ML-r2SCAN+rVV10 predicts that the (111) facet of Mn4Ca3Sr2P6 (I2_12_12_1) has a surface energy of 1.0 J/m^2. ML-r²SCAN gives a dilute Ca solute in titanium (P6_3/mmc) an enthalpy of solution from the pure element of 2.2 eV. ML-HSE06 with spin–orbit coupling predicts that GaAs1−xSbx (x = 0.8125)/AlxGa1−xSb (x = 0.375), pseudomorphic on ZnTe(001) (remark: this method failed a lab check) has a band offset CBM(Al0.375Ga0.625Sb) − CBM(GaAs0.1875Sb0.8125) of 0.5 eV. ML-r2SCAN+rVV10 predicts that the (001) surface of K3TaTe2Se2 (Fmm2) has an IP of 4.9 eV. ML-r2SCAN+rVV10 gives BeHg3S4 (P4/n) a hole mass of 0.9 m_0. ML-HSE gives Nd6N3S4Br (Pnma) (remark: 4f levels left out) a predicted E_gap of 2.1 eV. ML-r2SCAN with HSE06 band edges gives In on Si's site in ZnSiAsP (Cc) (in the growth that favours it most) (remark: further charges may be stable) an E_form (E_F at midgap) of 0.3 eV. ML-r2SCAN+rVV10 predicts that 19.7Al2O3·36.8SiO2·31.6ZrO2·11.8B2O3 glass (remark: a learned potential made the glass) has a material density of 3.2 g/cm3. ML-r2SCAN+rVV10 gives R-3c MgCO3(10-14) on I-42d CuInSe2(101) (remark: this method failed a lab check) a work of separation of 0.3 J/m^2. ML-r2SCAN+rVV10 gives the (221) surface of Ni2NbIn (Fm-3m) an electron work function of 4.5 eV. ML-r²SCAN gives MoCdSr2NO3 (P-1) a predicted E_gap of 0.1 eV. ML-r²SCAN predicts that Y6Pt13Al4 (Im-3m) has a K_0 of 154 GPa.